C₁₆H₁₂N₂Sn₃ (I4cm) | ML-HSE06 hybrid DFT | estimated energy band gap: 3.1 eV
La6SbP5 (C2/m) | ML-HSE06 hybrid DFT | estimated energy band gap: 0.0 eV
CsGeInI6 (P312) | ML-HSE06 hybrid DFT | estimated energy band gap: 2.6 eV
In31GaO48 (R3) | ML-HSE06 hybrid DFT | estimated energy band gap: 2.6 eV
Sm3AlO6 (Cmc21) | ML-HSE06 hybrid DFT (remark: 4f levels left out) | estimated energy band gap: 5.8 eV
AgCd₂Te₄Tl (Cm) | ML-HSE06 hybrid DFT | estimated energy band gap: 0.4 eV
CrF₇Xe (P2₁/c) | ML-HSE06 hybrid DFT | estimated energy band gap: 3.7 eV
Br2CeU2S6 (C2/m) | ML-HSE06 hybrid DFT | estimated energy band gap: 0.4 eV